Estimates for ideal, clean interfaces

ML-r2SCAN+rVV10 gives DyH2(111) (Fm-3m)/Pd3S(111) (Cmcm) a work of separation of 2.7 J m⁻². ML-r2SCAN+rVV10 gives ZnTe(110) (F-43m)/BaAgP(10-12) (P6_3/mmc) a work of separation of 1 J m⁻². ML-r2SCAN+rVV10 gives SnSe(010) (Cmcm)/SrH2(011) (Pnma) a work of separation of 0.6 J m⁻². ML-r2SCAN+rVV10 predicts that P41212 SiO2(001) on Pnma Sr2Si(100) has a work of separation of 2.8 J m⁻². ML-r2SCAN+rVV10 predicts that ScNi2(100) (Fd-3m)/Ni2B(101) (I4/mcm) has a work of separation of 4 J m⁻². ML-r2SCAN+rVV10 gives Sb2TeSe2(0001) (R3m)/GaGeTe(0001) (R-3m) a work of separation of 0.3 J m⁻². ML-r2SCAN+rVV10 gives Mo3Si(111) (Pm-3n)/Mo3Ge(111) (Pm-3n) a work of separation of 5.5 J m⁻². ML-r2SCAN+rVV10 predicts that Ni3Sn4(100) (C2/m)/IrSi(101) (Pnma) has a work of separation of 2.9 J m⁻². ML-r2SCAN+rVV10 predicts that the Ni(111)/ScPO4(100) interface (remark: this method failed a lab check: a work of adhesion's change between two substrates) has a work of separation of 0.9 J m⁻². ML-r2SCAN+rVV10 gives Co2AlSi2(0001) (P-3m1)/YSi(111) (Cmcm) a work of separation of 2.6 J m⁻². ML-r2SCAN+rVV10 predicts that Ag(111) (Fm-3m)/HfB2(0001) (P6/mmm) has a work of separation of 3.5 J m⁻². ML-r2SCAN+rVV10 gives ThP(100) (Fm-3m)/TiSe(10-10) (P6_3/mmc) a work of separation of 0.9 J m⁻². ML-r2SCAN+rVV10 gives the W(110)/Sn-terminated CaSnO3(010) interface (remark: this method failed a lab check: a work of adhesion's change between two substrates) a work of separation of 3.2 J m⁻². ML-r2SCAN+rVV10 gives the La(001)/rock salt-structured TaN(001) interface (remark: this method has passed no lab check, and failed one on pairs that react) a work of separation of 2 J m⁻². ML-r2SCAN+rVV10 gives PtSe2(0001) (P-3m1)/ZrRh3(110) (Pm-3m) a work of separation of 2 J m⁻². ML-r2SCAN+rVV10 gives TiSb2(112) (I4/mcm)/Pd2Ge(11-21) (P-62m) a work of separation of 2 J m⁻².